Output of a DFT surrogate for materials that may not exist (not simulated directly):

According to ML-HSE06 hybrid DFT, monoclinic Hf₂CaO₅ (C2/m) has an electronic dielectric constant of 3.58.
At the ML-r2SCAN+U level, monoclinic Ga₂Ni₂O₅ (P2₁/m) shows a mh* of 4.2 m0.
At the ML-r2SCAN+rVV10 level, Mg (0001) with a ZrTe₅ (010) overlayer (remark: this method failed a lab check) shows a separation work of 0.60 J/m².
According to ML-r2SCAN meta-GGA, hexagonal MgN (P6₃/mmc) (absolute temperature 300 K) has a kL (no isotope scattering) of 28.3 W/m-K.
According to ML-r2SCAN+rVV10, amorphous Ta72La28 oxide (remark: a learned potential made the glass) has a dens. of 7.41 g/cm^3.
According to ML-r2SCAN+rVV10 with HSE06 band edges, a Te-on-Al antisite (Te_Al) in rhombohedral Al₂MgTe₄ (R3̄m) (remark: further charges may be stable) has an ε(0/1-) − Ev of 0.50 eV.
At the ML-r2SCAN+rVV10 with HSE06 band edges level, P21/c LaTaO4(001) on Fd-3m Si(100) shows a hole barrier from the film into the substrate of -3.72 eV.
At the ML-r2SCAN meta-GGA level, a dilute Hf solute in cubic Pd (Fm3̄m) shows a solution enthalpy referenced to the pure solute element of -3.78 eV.
At the ML-r2SCAN+U level, a neutral Bi vacancy defect (Va_Bi) in triclinic V₃BiSr₂O₁₁ (P1̄) (under bismuth-rich conditions) shows a defect formation energy of 6.93 eV.
At the ML-r2SCAN meta-GGA level, orthorhombic Na₃S₂H (Pnma) shows a bulk modulus K of 22.6 GPa.
According to ML-r2SCAN+rVV10, monoclinic C₁₅H₉Br₂NO₃ (P2/m) has an electron effective mass m* of 6.3 m0.
At the ML-r2SCAN+rVV10 with HSE06 band edges level, Fm-3m SnTe(110) on P42/mnm SnO2(110) shows a hole barrier from the film into the substrate of 3.57 eV.
According to ML-r2SCAN with hybrid band edges, a film of a-Al₀.₅Zr₀.₅O₁.₅N₀.₁₇ on WSe₂ monolayer (remark: a learned potential made the glass; this method failed a lab check) has a conduction band offset (insulator minus the semiconductor) of 1.18 eV.
According to ML-r2SCAN meta-GGA, RbEuNb4O12 (Amm2) has a formation energy from the elements of -2.95 eV/atom.
At the ML-r2SCAN meta-GGA level, amorphous 41.1Nb₂O₅·37.5Al₂O₃·21.4SiO₂ (remark: a learned potential made the glass) shows a static dielectric constant of 12.4.
At the ML-r2SCAN meta-GGA level, cubic ZnFe₄Ti (111) (F4̄3m) shows a surface formation energy of 2.21 J/m².